* Cs$_{5}$Ru$_{2}$S$_{4}$Cl$_{9}$ [Immm]: ML-r²SCAN+rVV10 vibrational Helmholtz energy A$_{vib}$ at 200 K -2 meV per atom
* Y$_{6}$Pt$_{13}$Ag$_{4}$ [Im$\bar{3}$m]: ML-DFT (r2SCAN) vibrational Helmholtz energy A$_{vib}$ at 200 K -13 meV per atom
* FrCuPuS3 [Cmcm]: ML-r²SCAN+rVV10 vibrational Helmholtz energy A$_{vib}$ at 200 K 0 meV per atom
* Ca$_{2}$Ga$_{2}$O$_{5}$ [Fmmm]: ML-DFT (r2SCAN) vibrational Helmholtz energy A$_{vib}$ at 200 K 52 meV per atom